Sr3LaCuGe2Sb3 (C2/m) by ML-DFT-r2SCAN => predicted energy band gap 0.00 eV